Neural-network predictions (not calculations).

Compound & Symmetry & Functional & Width of the energy range where the principal components of Re ε differ in sign [eV] \\
\hline
RbScHf$_3$N$_5$ & R3m, #160 & ML-r²SCAN & 0.493 \\
Sr$_8$Al$_{12}$Pd$_{21}$Au$_3$ & R$\bar{3}$m, #166 & ML-r²SCAN & 0.000 \\
Sc$_4$Fe$_2$Au & R$\bar{3}$m, #166 & ML-r²SCAN & 0.000 \\
WBe$_{12}$ & P$\bar{4}$m2, #115 & ML-r²SCAN & 0.000 \\
Ba$_2$Pt$_2$Rh & Fdd2, #43 & ML-r²SCAN & 0.000 \\
CaPd$_2$S$_2$ & Ibam, #72 & ML-r²SCAN & 0.000 \\
SnRh$_4$In$_3$ & I4/mmm, #139 & ML-r²SCAN & 0.000 \\
Al$_3$Fe$_4$AgMo$_3$ & P4/mmm, #123 & ML-r²SCAN & 0.000 \\
Sc2WSi2 & P2 & ML-r²SCAN & 0.000 \\
La$_4$AgTe$_3$ & Cmmm, #65 & ML-r2SCAN+rVV10 & 0.000 \\
Co$_2$Al$_3$InSb$_4$ & P$\bar{4}$m2, #115 & ML-r²SCAN & 0.001 \\
Sc$_2$CoGePd & Imm2, #44 & ML-r²SCAN & 0.000 \\
Nb$_5$Ru$_6$Be & C2, #5 & ML-r²SCAN & 0.000 \\
Hf$_2$BaAl$_3$ & P6$_3$/mmc, #194 & ML-r²SCAN & 0.000 \\
Ti$_9$Ga$_2$Ir$_4$Ru$_3$ & P3$_1$21, #152 & ML-r²SCAN & 0.000 \\
Ag$_4$Au$_3$Sn$_2$ & P$\bar{1}$, #2 & ML-r²SCAN & 0.000 \\
Ti$_2$FeC & R3m, #160 & ML-r²SCAN & 0.000 \\
NpNb$_6$Ag$_3$Se$_{13}$ & C2/m, #12 & ML-r2SCAN+rVV10 & 0.002 \\
ErHf4Nb3Si8As6I2 & Pbcm & ML-r²SCAN & 0.077 \\
ZrAu & Cmcm, #63 & ML-r²SCAN & 0.000 \\
HfZrPd$_4$In$_2$ & P$\bar{6}$m2, #187 & ML-r²SCAN & 0.000 \\
NiCu$_5$Zn$_2$ & Pbam, #55 & ML-r²SCAN & 0.000 \\
SrCu & Cmcm, #63 & ML-r²SCAN & 0.000 \\
Y$_2$ThMn$_3$GeC$_2$ & Cm, #8 & ML-r²SCAN & 0.000 \\
LaPtSe$_2$ & R3m, #160 & ML-r²SCAN & 0.051 \\
Hf2P2PdAu & P2/m & ML-r²SCAN & 0.000 \\
Cr$_4$Ni$_{14}$Pt$_4$W$_3$ & C2/m, #12 & ML-r²SCAN & 0.000 \\
Sr$_3$Ru$_3$In & Cmcm, #63 & ML-r²SCAN & 0.010 \\
Rh$_{14}$SnAs & P4/mmm, #123 & ML-r²SCAN & 0.000 \\
Pd$_4$PtIn$_3$ & P4/mmm, #123 & ML-r²SCAN & 0.000 \\
Be$_2$P$_4$IrPd$_2$ & I4/mmm, #139 & ML-r²SCAN & 0.000 \\
HfRhIr2 & P4/mmm & ML-r²SCAN & 0.000 \\